Throughout this document, values are a machine-learned model's estimates of what the named functional would produce, not calculations or measurements. Some random noise has been added.

Surrogate HSE06 incremental interstitial binding energy for an interstitial Au atom trapped by the AsV complex in Ge (remark: all defects neutral): 4.37 eV.
Modelling a vacant site bordered by three Ga and one Bi in substitutional positions in Si (Fd-3m) with surrogate HSE06, one finds that the total binding energy (energy released on assembling the neutral cluster from isolated neutral defects) is 6.1 eV.
Turning to Si containing an interstitial Ru atom attached to the vacancy-dopant cluster BeV, the surrogate HSE06 trapping energy (energy released when the neutral cluster binds one more neutral interstitial) amounts to 4.36 eV.
For the binding energy of the added interstitial for the Pd interstitial bound to the vacancy-centred GeV cluster in Si (Fd-3m) (remark: all defects neutral), the surrogate HSE06 value is about 4.29 eV.
This section concerns the nearest-neighbour pair of an extra Ag atom between lattice sites and a single Cl interstitial in Ge (Fd-3m) (remark: all defects neutral), whose binding energy in surrogate HSE06 is about 0.6 eV.
The surrogate HSE06 result for the binding energy of Ge containing a single As atom replacing Ge and an extra Cl atom between lattice sites as nearest neighbours (remark: all defects neutral) is 0.8 eV.
If surrogate HSE06 is used for the W interstitial added to a vacancy whose nearest neighbours include two Se in germanium (remark: all defects neutral), the resulting binding energy of the added interstitial is 2.19 eV.
The surrogate HSE06 prediction for the neutral-pair binding energy of the Li_Si substitutional defect as a nearest neighbour of the Mn interstitial in SiGe is 2.4 eV.
Surrogate HSE06 neutral complex binding energy for a substitutional Ca atom as a nearest neighbour of the Nb-on-Si substitution in silicon: 3.25 eV.
Here the pair binding energy (energy of the isolated neutral defects minus that of the neutral pair) for a complex of a substitutional Ni atom and one Co atom in an interstitial position at nearest-neighbour separation in Si (Fd-3m) is given by surrogate HSE06 as about 2.0 eV.
What does surrogate HSE06 give for the neutral binding energy (referenced to the two isolated neutral defects, positive if pairing is favoured) of the 1NN complex of Pt on the Si sublattice with the H_Ge substitutional defect in SiGe? 2.1 eV.
In the surrogate HSE06 description of Ge containing interstitial S and an interstitial Zn atom as nearest neighbours, the binding energy (separated minus paired, all defects neutral) is 1.3 eV.
The predicted neutral complex binding energy for the first-neighbour pair formed by Li at an interstitial site and Sb on the Ge sublattice in Ge (Fd-3m), using surrogate HSE06, is 0.7 eV.
The surrogate HSE06 pair dissociation energy (energy needed to split the neutral pair into isolated neutral defects) for an interstitial vanadium atom in the first coordination shell of the Na_Si substitutional defect in SiGe is 2.4 eV.
